Q: What does ML-HSE06+SOC give for Si0.6875Ge0.1875Sn0.125/Al0.5625Ga0.4375As0.6875P0.125Sb0.1875 on Si(001) (remark: this method failed a lab check)?
A: The conduction band offset ΔE$_{c}$ (positive if lower in Si$_{0.6875}$Ge$_{0.1875}$Sn$_{0.125}$) is 0.3 eV.

Q: What does ML-HSE06+SOC give for the junction between InGaAs (In fraction 0.4375) and AlGaSb (Al fraction 0.6875), pseudomorphic on GaAs(001) (remark: this method failed a lab check)?
A: The conduction band offset ΔE$_{c}$ (positive if lower in In$_{0.4375}$Ga$_{0.5625}$As) is 0.4 eV.